Learned estimates of DFT results for real and hypothetical materials (not simulated directly).

Compound & Symmetry & Method & Imaginary part of the dielectric function at 633 nm \\
\hline
Tb2MgAg & No. 99 & ML-r2SCAN & 17.6 \\
Bi4NiCu3 & Pmm2 & ML-r2SCAN & 19.3 \\
Zn2Cu2Au3 & No. 63 & ML-r2SCAN & 10.3 \\
Ba9Bi12Ir8Pt4 & No. 71 & ML-r2SCAN & 14.5 \\